Estimated by a model fitted to DFT

| formula | method | remark | work of separation W_sep [J m⁻²] |
|---|---|---|---|
| hexagonal tungsten disulfide (0001) on a β-Mg2V2O7(001) substrate | ML-estimated r²SCAN+rVV10 | - | 0.3 |
| fluorite calcium fluoride (111) on an orthorhombic SrCaSi(100) substrate | ML-estimated r²SCAN+rVV10 | - | 0.5 |
| C15 YRh2(111) on a monoclinic lanthanum disilicate (001) substrate | ML-estimated r²SCAN+rVV10 | this method failed a lab check: work of separation | 1.9 |
| antifluorite diiridium phosphide (111) on an orthorhombic aluminum tetraoxycarbide (110) substrate | ML-estimated r²SCAN+rVV10 | this method failed a lab check: work of separation | 1 |
| fcc lead(100) on a cubic sodium fluoride (100) substrate | ML-estimated r²SCAN+rVV10 | this method failed a lab check: work of separation | 0.2 |
| monoclinic calcium orthovanadate (11-2) on a tetragonal BaCu2O2(100) substrate | ML-estimated r²SCAN+rVV10 | - | 0.9 |
| β′-NbRu(110) on a monazite neodymium phosphate (001) substrate | ML-estimated r²SCAN+rVV10 | this method failed a lab check: work of separation | 1.6 |
| P63/mmc Cr2AlC(10-10) on P63/mmc Hf(10-11) | ML-estimated r²SCAN+rVV10 | - | 3.4 |